Surrogate-model predictions

With surrogate r²SCAN+rVV10, we obtain for Pm-3n V3Ge(110) on Pnma Co2Si(100) an ideal work of separation of 5.91 J/m2. Calculations on Sr(0001) (P6$_{3}$/mmc) on top of ZrIr$_{3}$(111) (Pm$\bar{3}$m) with surrogate r²SCAN+rVV10 yield an ideal work of separation of 2.47 J/m2.